Ag₀.₉₄Ba₀.₀₆CoO₂.₀₅₈'s ML-estimated high-frequency dielectric constant is 8.3.

Regarding Bi(BS₂)₃, its ML-estimated high-frequency relative permittivity is 7.0.